At the ML-r2SCAN level, MgB2 on Si(111), with segregated Pt shows an energy per unit interface area of 0.21 J/m2.
According to ML-r2SCAN, PdSn in contact with InAlP2(001) has an energy per unit interface area of 0.85 J/m2.
According to ML-r2SCAN, Ni2Ga3 in contact with InGaP2(001) has an energy per unit interface area of 0.95 J/m2.
At the ML-r2SCAN level, ErPt2 in contact with AlN(10-10) shows an energy per unit interface area of 1.59 J/m2.
At the ML-r2SCAN level, TiCu on BAs(001) shows an energy per unit interface area of 0.20 J/m2.
According to ML-r2SCAN, MoB in contact with Ga2AsSb(001) has an energy per unit interface area of 1.72 J/m2.
At the ML-r2SCAN level, ZrC in contact with AlP(110) shows an energy per unit interface area of 0.83 J/m2.
At the ML-r2SCAN level, Zr3Si2 in contact with Ge(100) shows an energy per unit interface area of 0.43 J/m2.
According to ML-r2SCAN, ErPt2 in contact with AlGaN2(000-1) has an energy per unit interface area of 1.29 J/m2.
According to ML-r2SCAN, ScPd2Ga in contact with ZnSe(001) has an energy per unit interface area of -0.04 J/m2.
At the ML-r2SCAN level, Zr5Ge3 in contact with AlGaN2(000-1) shows an energy per unit interface area of 0.81 J/m2.
At the ML-r2SCAN level, VSb2 on F-terminated diamond(110) shows an energy per unit interface area of -3.93 J/m2.
According to ML-r2SCAN, Pb in contact with In2AsP(110) has an energy per unit interface area of 0.50 J/m2.
At the ML-r2SCAN level, YGe in contact with InP(100) shows an energy per unit interface area of -0.49 J/m2.
At the ML-r2SCAN level, LaPt2 in contact with CdSe(000-1) shows an energy per unit interface area of -0.33 J/m2.
At the ML-r2SCAN level, CrP2 on Si(001) shows an energy per unit interface area of 1.29 J/m2.
According to ML-r2SCAN, AuCu3 in contact with Ge(110) has an energy per unit interface area of 0.84 J/m2.
At the ML-r2SCAN level, Cr in contact with Ge(100) shows an energy per unit interface area of 1.49 J/m2.
At the ML-r2SCAN level, WRh3 on ZnS(110) shows an energy per unit interface area of 1.48 J/m2.
At the ML-r2SCAN level, Sc3Si5 in contact with InAlAs2(110) shows an energy per unit interface area of 0.26 J/m2.
According to ML-r2SCAN, OsB2 in contact with ZnO(000-1) has an energy per unit interface area of 0.85 J/m2.
According to ML-r2SCAN, Cu2Sb in contact with H-terminated diamond(111) has an energy per unit interface area of -0.45 J/m2.
At the ML-r2SCAN level, NbCr2 in contact with β-Ga2O3(100) shows an energy per unit interface area of -0.61 J/m2.
According to ML-r2SCAN, Rh2Sb on 3C-SiC(001) has an energy per unit interface area of 0.86 J/m2.